Throughout this document, values are a machine-learned model's estimates of what the named functional would produce, not calculations or measurements. Some random noise has been added.

ML-r2SCAN | one Ga atom in place of a host Ge atom at the interface of Na on Ge(111) (remark: an idealized interface) | dopant segregation energy (best interface site relative to the semiconductor interior, negative if the interface is preferred) | 0.06 eV
With the ML-r2SCAN functional, the energy of segregation (dopant at the optimal interface site minus dopant in the semiconductor) for a single Sc interstitial at the interface that Si(001) forms with Er5Si3 (remark: an idealized interface) works out to -2.3 eV.
The ML-HSE06 functional places the pair stabilization energy (energy saved by combining two neutral defects into a neutral complex) for a single Mo interstitial directly beside Ba substituting for Ga in Ga2O3 (C2/m) at about 4.1 eV.
The short answer is that the ML-HSE06 association energy (energy released on pairing, with all species neutral) for the W_Ge substitutional defect directly beside In occupying one Ge site in germanium is about -0.1 eV.
